Estimates, from a fitted model

# ML-estimated refractive index; ML-estimated bulk modulus B [GPa]; ML-estimated Debye θ [K]
TlMgPO₄ 1.74, 46.1, 315
cubic Lu₃Y₂Ga₃O₁₂ (Ia-3d) 1.92, 160, 463
NaBe4PO7 1.57, 89, 732
SrTb₂PdO₅ 2.20, 146, 393
K₂Co₂(SO₄)₃ 1.59, 41.0, 387
NaAlSe₂O₈ 1.65, 40.9, 390
V2H4Pb2O9 2.08, 43.8, 271
Cs₃BiF₆ 1.51, 22.5, 157